These calculated values have been blurred a little, so none is exact.

Estimated rigid work of separation for a Hf3Ti/amorphous SiO2 stack (remark: a learned potential made the glass) (approximate r²SCAN): 3.18 J m⁻².
The rigid work of separation for an Al3Ti/amorphous Al2O3 stack (remark: a learned potential made the glass), according to approximate r²SCAN, is about 1.36 J m⁻².
For W3Mg on amorphous Al2O3 (remark: a learned potential made the glass), the rigid work of separation expected from approximate r²SCAN is 1.90 J m⁻².
Question: For a CoNi/amorphous ZrO2 stack (remark: a learned potential made the glass), what is the rigid work of separation in approximate r²SCAN? Answer: about 2.7 J m⁻².
Note that the approximate r²SCAN rigid work of separation for crystalline TiN on amorphous HfSiO4 with 4.5 O/nm² between them (remark: a learned potential made the glass) is about 2.6 J m⁻².
The entry for the Td-MoTe2/MoSSe monolayer (S side down) contact records the approximate r2SCAN+rVV10 unrelaxed W_sep as 0.2 J m⁻².
We report the approximate r2SCAN+rVV10 unrelaxed W_sep for the Au(100)/PdS2 monolayer contact as about 1.19 J m⁻².
In approximate r2SCAN+rVV10, the unrelaxed W_sep associated with the Bi(01-12)/SnS2 monolayer contact is 0.39 J m⁻².
